Surrogate-model predictions

1. LaRu₂ (100) deposited on Si₃Ge (112) [diamond structure (110)]: ML-predicted r²SCAN+rVV10 (remark: this method failed a lab check: work of separation) ideal work of separation (W_sep) 3.21 J/m2
2. Ti (101̄1) deposited on Pb (110): ML-predicted r²SCAN+rVV10 ideal work of separation (W_sep) 2.32 J/m2
3. AgLaOS (102) deposited on CdGeAs₂ (101): ML-predicted r²SCAN+rVV10 ideal work of separation (W_sep) 0.45 J/m2
4. LuPd (110) deposited on Ge (110): ML-predicted r²SCAN+rVV10 (remark: this method failed a lab check: work of separation) ideal work of separation (W_sep) 2.44 J/m2
5. Ru₂Si (001) deposited on hexagonal C (0001): ML-predicted r²SCAN+rVV10 ideal work of separation (W_sep) 0.51 J/m2
6. Cu (111) deposited on Pt₂Si (101): ML-predicted r²SCAN+rVV10 ideal work of separation (W_sep) 2.94 J/m2
7. I-4 Ti3Ge(101) on P-4m2 CdZnTe2(100) [zincblende (110)]: ML-predicted r²SCAN+rVV10 (remark: this method failed a lab check: work of separation) ideal work of separation (W_sep) 1.66 J/m2
8. TbHg (100) deposited on Cs (110): ML-predicted r²SCAN+rVV10 ideal work of separation (W_sep) 0.61 J/m2
9. P4/mbm Hf3Si2(100) on Fm-3m Al(110): ML-predicted r²SCAN+rVV10 ideal work of separation (W_sep) 3.25 J/m2
10. Ca (110) deposited on YB₂ (101̄1): ML-predicted r²SCAN+rVV10 ideal work of separation (W_sep) 1.69 J/m2
11. Na (110)/MgF₂ (100) stack: ML-predicted r²SCAN+rVV10 (remark: this method failed a lab check: a work of adhesion's change between two substrates) separation work 0.37 J/m2
12. Ta₅Si₃ (211) deposited on TbZn (110): ML-predicted r²SCAN+rVV10 ideal work of separation (W_sep) 3.02 J/m2
13. Fm-3m Ag(111) on C2/c MgGeO3(110): ML-predicted r²SCAN+rVV10 (remark: this method failed a lab check: work of separation) ideal work of separation (W_sep) 0.64 J/m2
14. LaSe (100) deposited on tetragonal PbTiO₃ (210): ML-predicted r²SCAN+rVV10 (remark: this method failed a lab check: work of separation) ideal work of separation (W_sep) 1.94 J/m2
15. Sn (100)/TiO2-ended BaTiO₃ (001) stack: ML-predicted r²SCAN+rVV10 (remark: this method failed a lab check: a work of adhesion's change between two substrates) separation work 0.75 J/m2
16. Ag₂F (101̄0) deposited on RuO₂ (101): ML-predicted r²SCAN+rVV10 ideal work of separation (W_sep) 1.28 J/m2